# Properties predicted by machine learning for known or invented materials (not first-principles results)

1. RhBrF2 (C2/m): ML-r2SCAN + SOC α (VB spin splitting) 0.000 eV Å
2. Li2Ag2TiSe4 (I-42m): ML-r2SCAN + SOC α (VB spin splitting) 0.179 eV Å